Rough figures, taken from calculations and perturbed at random

| compound | system | theory | result |
|---|---|---|---|
| baddeleyite-type HfO₂ | V_O–V_O center | approximate HSE06 | E_b ((V_O-V_O) (q = +2) formed from V_O (q = +1) + V_O (q = +1), positive if bound) -0.04 eV |
| tetragonal rutile SnO₂ | V_O–Ta_Sn center | approximate HSE06 | E_b (Fermi level at the conduction band minimum, positive if bound) -0.64 eV |